Surrogate-model predictions

Crystal	Method	Remark	Ideal work of separation [J/m²]
tetragonal Ba₂OTe(001) on a cubic Si(111) substrate	ML-estimated r2SCAN+rVV10	-	0.79
cubic TbZn(100) on a cubic Ni₃Si(110) substrate	ML-estimated r2SCAN+rVV10	-	4.15
TiO2-terminated SrTiO₃(001)/CuZn(110) interface	ML-estimated r2SCAN+rVV10	this method failed a lab check: a work of adhesion's change between two substrates	0.93
tetragonal CuAu(110) on a tetragonal HfSiO₄(101) substrate	ML-estimated r2SCAN+rVV10	this method failed a lab check: work of separation	1.21
tetragonal CdAs₂(110) on an orthorhombic SnS(100) substrate	ML-estimated r2SCAN+rVV10	-	0.62
hexagonal Ru(10-11) on a cubic HoRh(100) substrate	ML-estimated r2SCAN+rVV10	-	4.61
hexagonal Pt₂Si₃(0001) on a cubic Ir(110) substrate	ML-estimated r2SCAN+rVV10	-	4.62
cubic Co(111) on a cubic GeTe(110) substrate	ML-estimated r2SCAN+rVV10	this method failed a lab check: work of separation	1.9
cubic Pd(111) on a tetragonal Mn₂Au(110) substrate	ML-estimated r2SCAN+rVV10	-	3.93
trigonal MgI₂(01-11) on a rhombohedral RbYS₂(11-20) substrate	ML-estimated r2SCAN+rVV10	-	0.53
tetragonal SrHCl(001) on a hexagonal CdS(10-10) substrate	ML-estimated r2SCAN+rVV10	-	0.35
hexagonal Nb₃S₄(11-20) on an orthorhombic IrGe(001) substrate	ML-estimated r2SCAN+rVV10	-	1.45
cubic Mo₃Ge(110) on a monoclinic TaAs₂(20-1) substrate	ML-estimated r2SCAN+rVV10	-	3.41
orthorhombic AlTaO₄(010) on a rhombohedral RbHoO₂(10-11) substrate	ML-estimated r2SCAN+rVV10	-	0.69
tetragonal Ta₂B(001) on a tetragonal BaSrTi₂O₆(110) [perovskite (100)] substrate	ML-estimated r2SCAN+rVV10	this method failed a lab check: work of separation	3.38
tetragonal MoO₂(100) on a tetragonal BaTe₂(112) substrate	ML-estimated r2SCAN+rVV10	this method failed a lab check: work of separation	0.6
V-terminated V₃Si(001)/Ag(001) interface	ML-estimated r2SCAN+rVV10	this method has passed no lab check, and failed one on pairs that react	2.5
cubic LaMg₂(100) on a cubic MgSe(100) substrate	ML-estimated r2SCAN+rVV10	this method failed a lab check: work of separation	0.86
orthorhombic W₂C(111) on a triclinic Ca₂V₂O₇(100) substrate	ML-estimated r2SCAN+rVV10	this method failed a lab check: work of separation	2.24
LaInO₃(001)/Nb(110) interface	ML-estimated r2SCAN+rVV10	this method failed a lab check: a work of adhesion's change between two substrates	3.57
hexagonal Sc₅Si₃(0001) on a cubic Po(100) substrate	ML-estimated r2SCAN+rVV10	-	2.19
monoclinic MoO₂(10-1) on a hexagonal La₁₀Si₈O₃(10-10) substrate	ML-estimated r2SCAN+rVV10	-	2.14
cubic Ni(110) on a cubic ScAl₃(100) substrate	ML-estimated r2SCAN+rVV10	-	4.33
tetragonal WB(001) on a cubic Rb₂Se(111) substrate	ML-estimated r2SCAN+rVV10	this method failed a lab check: work of separation	0.46